Estimated by a model fitted to DFT

With ML-estimated HSE06, we obtain for C on O's site next to W on Hf's site in monoclinic HfO2 in P21/c an association energy ((C_O-W_Hf)^{2-} from C_O^{2-} + W_Hf^{0}, positive if bound) of 0.7 eV.